{"formula": "Mg6RhAg5", "sg": "Cmmm", "case": "(010)-oriented surface", "xc": "ML-r²SCAN", "ΔE_ads(NH3) at the r²SCAN level [eV]": -0.75}